# Estimates from a network trained on simulations for materials that may not exist (not first-principles results)

With ML-HSE06, we obtain for GaTa₃O₉ (Pnma) a reflectance below the gap of 0.125.
Calculations on LiBiMo₄O₁₄ (I4) with ML-r2SCAN yield an estimated least direct gap slope with log volume of 2.62 eV.
Calculations on CsAgPaS3 (P21/m) with ML-r2SCAN+rVV10 yield a formation energy with spin-orbit coupling of -1.44 eV/atom.
With ML-r2SCAN, we obtain for Eu4CrN3Bi2 (C2) a largest atomic moment of 6.7 μB.
With ML-r2SCAN, we obtain for Na₂LiZn₄B₇O₁₆ (Pc) a Debye temperature of the mean phonon frequency of 1045 K.
Calculations on C₁₅H₁₀BrFO₂Se (P-1) with ML-r2SCAN + SOC yield a conduction spin splitting of 0.0 meV.
Calculations on Mg₅RhAg₄ (P4/mmm) with ML-r2SCAN yield a sunlight absorbed by an opaque piece of 20.9 %.
Calculations on the skutterudite IrAs₃(100)/tetragonal BaAl₂Te₄(100) interface with ML-r2SCAN+rVV10 yield an interface dipole of 0.70 eV.
With ML-r2SCAN, we obtain for Ti₅WMn₄ (P4/mmm) a transverse sound speed of 2.44 km/s.
With ML-r2SCAN + SOC, we obtain for CsK₂Tl₃Cl₆ (C2/m) a r2SCAN gap with the coupling of 3.77 eV.
With ML-r2SCAN+rVV10, we obtain for CsTbSn₂Br₈ (I4/mcm) a hole mass (along c) of 3.3 m_e.
Calculations on Sc3Pd2Zn9 (Immm) with ML-r2SCAN (remark: probably metallic, and in good metals electrons carry most of the heat) yield a minimum lattice thermal conductivity of 0.86 W/(m K).
With ML-r2SCAN, we obtain for KNaSe (Pnma) a highest longitudinal phonon frequency at gamma of 217 cm-1.
With ML-r2SCAN+U, we obtain for Ba2YFe3O8 (P4/mmm) (at 300 K) a lattice thermal conductivity of 4.8 W/(m K).
Calculations on In0.1875Al0.125Ga0.6875As0.5P0.5/AlAs0.3125Sb0.6875 on InP(001) with ML-HSE06 + SOC yield an estimated first layer's gap of 1.10 eV.
Calculations on CaThCl₆ (C2/c) with ML-r2SCAN+rVV10 shifted to the HSE06 gap yield an onset of direct absorption at 10 per μm of 6.47 eV.